{"compound": "Ti₁₅ScN₈(001) slab", "space_group": "Imm2", "method": "ML-RPBE", "RPBE adsorption energy of H [eV]": -1.00}